Estimated by a model fitted to DFT

A nearest-neighbor Na<sub>i</sub>–Fe<sub>i</sub> pair in diamond cubic elemental silicon was studied in estimated HSE06, where its binding energy of the complex for E<sub>F</sub> at the VBM (positive = bound) equals -0.25 eV.
Within surrogate HSE06, a nearest-neighbor V<sub>In</sub>–O<sub>In</sub> pair in c-diindium trioxide (remark: shallow levels aren't counted) is found to have a transition level ε(−/2−) measured from the VBM of 2.02 eV.
Zr on Si's site next to interstitial O in β-Si3N4 (space group P63/m) was studied in estimated HSE06 (remark: shallow levels aren't counted), where its transition level ε(0/2−) measured from the VBM equals 2.33 eV.
Si-vacancy-assisted migration of Si-site Mo in carborundum (SiC) (space group P6<sub>3</sub>mc) (4H, q = +1) was studied in estimated r2SCAN, where its migration barrier equals 5.29 eV.
Within estimated HSE06, a nearest-neighbor F<sub>i</sub>–Ti<sub>Hf</sub> pair in ordered Hf<sub>0.5</sub>Zr<sub>0.5</sub>O<sub>2</sub> (space group Pc) (chemically ordered alloy) is found to have a binding energy of the complex for (Ti<sub>Hf</sub>-F<sub>i</sub>)<sup>+</sup> from Ti<sub>Hf</sub><sup>0</sup> + F<sub>i</sub><sup>+</sup> (positive = bound) of 0.31 eV.
Within estimated HSE06, a nearest-neighbor S<sub>O</sub>–As<sub>Sn</sub> pair in rutile tin(IV) oxide (remark: shallow levels aren't counted) is found to have a transition level ε(7+/5+) measured from the VBM of 0.21 eV.
In on Si's site next to Se on Ge's site in zinc-blende SiGe (space group F-43m) (an ordered alloy) was studied in estimated HSE06 (remark: shallow levels aren't counted), where its transition level ε(0/−) measured from the VBM equals 1.08 eV.
Hf on Ga's site next to Ti on Ga's site in wurtzite GaN (space group P63mc) was studied in ML-HSE06, where its binding energy of the complex for (Hf<sub>Ga</sub>-Ti<sub>Ga</sub>)<sup>+</sup> from Hf<sub>Ga</sub><sup>+</sup> + Ti<sub>Ga</sub><sup>0</sup> (positive = bound) equals 0.18 eV.